These calculated values have been blurred a little, so none is exact.

For the trap depth Ec − Et (+5/+4) for a pair made of substitutional N on the O site and substitutional W on the In site in c-diindium trioxide (remark: the host may rearrange around N_O–W_In(+5); N_O–W_In(+5) may not be converged), the approximate HSE06 value is about 2.34 eV.
We consider a pair made of substitutional Ge on the Ga site and an interstitial F atom in α-gallium mononitride, for which the approximate HSE06 trap depth Ec − Et (+2/0) is 2.86 eV.
The trap depth Ec − Et (+1/0) for a pair made of substitutional C on the B site and an interstitial H atom in zinc-blende boron nitride, according to approximate HSE06, is 2.96 eV.
As for a pair made of substitutional Zr on the Hf site and a Hf-site vacancy in ferroelectric orthorhombic hafnium(IV) oxide (remark: Zr_Hf–v_Hf(0) has rearranged away from the named sites; the host may rearrange around Zr_Hf–v_Hf(0); the host may rearrange around Zr_Hf–v_Hf(-1); Zr_Hf–v_Hf can rearrange into a lower defect), the trap depth Ec − Et (0/-1) with approximate HSE06 comes out at about 4.6 eV.
Turning to a pair made of substitutional F on the O site and a Ge-site vacancy in hexagonal germanium(IV) oxide (remark: a lower state of F_O–v_Ge(+2) may be missing; F_O–v_Ge(+1) can rearrange into a lower defect; F_O–v_Ge can rearrange into a lower defect), the approximate HSE06 trap depth Ec − Et (+2/+1) amounts to about 3.87 eV.
Method: approximate HSE06; property: trap depth Ec − Et (-3/-5); structure: Sr on Hf's site next to Ta on Hf's site in HfZrO4 (Pc, an ordered alloy) (remark: some electrons of Sr_Hf–Ta_Hf(-5) may be the host's own; Sr_Hf–Ta_Hf(-5) may not be converged); value: about 0.3 eV.
For the trap depth Ec − Et (+1/0) of C on Ga's site next to P on N's site in wurtzite GaN (P63mc) (remark: C_Ga–P_N(+1) can rearrange into a lower defect; C_Ga–P_N can rearrange into a lower defect; at or just beyond a band edge in HSE06), approximate HSE06 yields 0.27 eV.
